Learned estimates of DFT results (not simulated directly)

[ML-r²SCAN] LuScO3 (Pnma): static permittivity = 29
[ML-r²SCAN] ZnAlSbTe (Pmn21): static permittivity = 11
[ML-r²SCAN] Ba3Ga2Si3O12 (Ia-3d): static permittivity = 11
[ML-r2SCAN+U and HSE06] Ba3Zr2MoO9 (C2/m): static permittivity = 39
[ML-HSE06] LiCdZrNbO6 (Pc): static permittivity = 48
[ML-r²SCAN] V2Mo2O11 (P-1): static permittivity = 50
[ML-r2SCAN+U+rVV10 and HSE06] Ni3(BiO4)2·8H2O (C2/m): static permittivity = 9
[ML-r²SCAN] SrPdO2 (P2/m): static permittivity = 11
[ML-r2SCAN+rVV10] Ba2AlSbSe5 (Pnma): static permittivity = 14
[ML-r²SCAN] Pb5Hf3Ti2O15 (Cm): static permittivity = 82
[ML-r2SCAN and HSE06] Cu4BeFeGe2S8 (P2): static permittivity = 9
[ML-r²SCAN] MgIn2N2 (R-3m): static permittivity = 21
[ML-HSE06] MgZnS2 (P2_1): static permittivity = 8
[ML-r2SCAN and r2SCAN+rVV10] C14H14N4O7 (P2_1): static permittivity = 4.3
[ML-r²SCAN] K3NaMg2Sn2Se8 (I-42m): static permittivity = 9
[ML-r²SCAN] CaMg29Si15 (Fm-3m): static permittivity = 23
[ML-r²SCAN] BaSi2O5 (C2/c): static permittivity = 8
[ML-r²SCAN] LaNdTaNbO8 (P-62m): static permittivity = 23
[ML-r²SCAN] Ag2Pd(MoO4)2 (P-1): static permittivity = 11
[ML-r2SCANh] NaLi3O2 (Ia-3): static permittivity = 7
[ML-r2SCAN and HSE06] SrPdF5 (C2/c): static permittivity = 6.2
[ML-r²SCAN] LiGePO4 (P2_1/c): static permittivity = 7
[ML-r²SCAN] FeVO4 (Cmcm): static permittivity = 16
[ML-r2SCAN and r2SCAN+rVV10] Y2Ag2Te3O (Cm): static permittivity = 19